Machine-learned estimates follow: all values approximate what the named method would give, and none is a calculation or measurement. Some random noise has been added.

For the segregation energy (best interface site versus semiconductor bulk, negative values favour pile-up) for the W_i defect at the NiSi2 (fluorite type)/Si(110) interface (remark: an idealized interface), the ML-estimated DFT-r2SCAN value is about -2.79 eV.
The ML-estimated DFT-r2SCAN value of the dopant segregation energy for interstitial Sc where Cr meets Ge(001) (remark: an idealized interface) is about -2.9 eV.
According to ML-estimated DFT-r2SCAN, the segregation energy (minimum dopant energy over interface sites minus its energy within the semiconductor) for interstitial N at the buried interface of V3Rh-covered SiGe(001) (remark: an idealized interface) equals about -1.9 eV.
System: the Nb_i defect added to a complex of one vacancy and two Bi on adjoining lattice sites in Ge; functional: ML-estimated DFT-HSE06; attachment energy (one extra neutral interstitial joining a neutral cluster, positive if bound): 1.8 eV.
Checked the ML-estimated DFT-HSE06 pair binding energy (neutral charge states, negative if unbound) for monolayer MoTe2 containing one Cr atom adsorbed on the sheet and the Cu-on-Te substitution as nearest neighbours and got 0.6 eV.
System: a nearest-neighbor Se<sub>Si</sub>–Pt<sub>Ge</sub> pair in zinc-blende SiGe (F-43m, chemically ordered alloy); functional: ML-estimated DFT-HSE06; pair binding energy (energy released on pairing) for neutral defects: 1.9 eV.
Entry for the P-Si pair (P$_{\mathrm{B}}$–Si$_{\mathrm{N}}$) in h-BN: ML-estimated DFT-HSE06 binding energy (positive if they attract) (between neutral defects) = about 4.8 eV.
For a system consisting of In(101) deposited over an amount of O equivalent to 1.08 ML on rock salt-type NaF(001) (remark: this method failed a lab check: a work of adhesion's change between two substrates), the ML-estimated r2SCAN+rVV10 separation energy per unit area (after relaxation, impurity kept on the side that minimizes the energy) is 0.43 J m⁻².
Q: What is the ML-estimated DFT-HSE06 sequential binding energy (energy with which the preformed neutral cluster holds one further neutral interstitial) for a vacancy with four Sb on neighbouring lattice sites in diamond-cubic germanium (Fd3̄m) after capturing an interstitial Pt atom? A: about 2.0 eV.
In ML-estimated DFT-r2SCAN, the film-substrate work of separation (including relaxation, with the impurity remaining on the surface where it is more stable) associated with the La(111)/rock salt-type TaC(110) stack with 5.9 S atoms per square nanometre between the layers (remark: not checked against measurements) is 3.7 J m⁻².
With exchange and correlation described by ML-estimated DFT-HSE06, the sequential binding energy (energy with which the preformed neutral cluster holds one further neutral interstitial) for the Ta interstitial attached to the dopant-decorated vacancy Zn4V in germanium is about 2.39 eV.
In this work, the binding energy (positive if they attract) (between neutral defects) for Bi on O's site next to Br on O's site in ZrSiO4 (I41/amd) at the ML-estimated DFT-HSE06 level is about 3.7 eV.
